Values estimated by a neural network (not first-principles results):

We ran ML-r2SCAN+rVV10 on monoclinic ZnWO4(111) covered by cubic LaZn(110) (remark: this method failed a lab check) and found that its ideal work of separation (W_sep) is 2.15 J m-2.

We ran ML-r2SCAN+rVV10 on the Au(110)/SnO monolayer junction and found that its work of separation without relaxation is 1.25 J m-2.

When V_Rb^0 in ThRb2Si3O9 (P63/m) (Rb-rich regime) is calculated with ML-DFT (r2SCAN), the defect formation enthalpy ΔHf is 5.69 eV.

When Pnnm CuSe2(010) on Pnma GeSe(100) is calculated with ML-r2SCAN+rVV10 with HSE06 band edges (remark: this method failed a lab check), the Schottky barrier height for electrons is 1.20 eV.

We ran ML-DFT (r2SCAN) on the (110) surface of La3NbSi (Cmmm) and found that its electron work function is 2.61 eV.

We ran ML-DFT (r2SCAN) on AlInMg28Cu2O32 (Cmmm) and found that its electron effective mass m* is 0.45 m0.

We ran ML-r2SCAN with HSE06 band edges on Cu on Ta's site in CuTaS3 (Pnma) (remark: further charges may be stable) and found that its (0/-) acceptor level above the valence band is 0.56 eV.

We ran ML-DFT (r2SCAN) on Co in the Ru matrix (T = 500 K) and found that its grain-boundary segregation free energy ΔG_seg is -0.33 eV.

When amorphous B57N26H12O5 at 2.928 g/cm³ is calculated with ML-r2SCAN+rVV10 (remark: a learned potential made the glass), the energy of formation from the elements is -0.47 eV/atom.

We ran ML-DFT (r2SCAN) on a (101)-oriented surface of Na2CO3 (sodium carbonate) (Amm2) and found that its ionisation energy is 4.67 eV.

When Ca6InN5 (calcium indium nitride) (P63/mcm) is calculated with ML-r2SCAN+rVV10, the elastic shear modulus is 35.3 GPa.

When SrNiAl4Ge2 (strontium nickel aluminum germanide) (R-3m) is calculated with ML-DFT (r2SCAN), the plasma energy is 3.52 eV.

When a (100)-oriented surface of HfTiNi3Pd3 intermetallic (P1) is calculated with ML-DFT (LDA), the electron work function is 4.85 eV.

We ran ML-DFT (r2SCAN) on TmCuSe2 (thulium copper selenide) (P3m1) and found that its elastic shear modulus is 32.2 GPa.

We ran ML-HSE06+SOC on the junction between AlxGa1−xAs (x = 0.0625) and Hg0.3125Zn0.625Mg0.0625S, coherently strained to (001)-oriented GaAs (remark: this method failed a lab check) and found that its band offset VBM(first layer) − VBM(second layer) is 1.11 eV.

We ran ML-r2SCAN+rVV10 on a-Sn0.6In0.34W0.06O1.89 (remark: a learned potential made the glass) and found that its E-modulus is 116 GPa.

We ran ML-DFT (r2SCAN) on CsK7H8 (P63/mmc) and found that its high-frequency dielectric constant ε∞ (r2SCAN) is 2.60.

We ran ML-hybrid DFT (HSE06) on Ag on Zr's site in NaCuZrS3 (Cmcm) (remark: further charges may be stable) and found that its (0/-) acceptor level above the valence band is 0.09 eV.

We ran ML-DFT (r2SCAN) on the (10-17) surface of Hf2TaW3 (R-3m) and found that its electron work function is 3.72 eV.

We ran ML-DFT (r2SCAN) on CrMn2Zn intermetallic (P4/mmm) and found that its elastic shear modulus is 61 GPa.

We ran ML-DFT (r2SCAN) on MoHfTe2Se2 (P-3m1) and found that its formation energy is -0.84 eV/atom.

When amorphous La16Te24S60 is calculated with ML-r2SCAN with HSE06's shift (remark: a learned potential made the glass; this method failed a lab check), the estimated optical band gap (Tauc) is 1.39 eV.

When Ti3AlSi2N4 (I4/m) is calculated with ML-DFT (r2SCAN), the bulk modulus B0 is 222 GPa.

When PdPt2Bi2 intermetallic (R-3m) is calculated with ML-r2SCAN+rVV10, the plasma energy is 6.19 eV.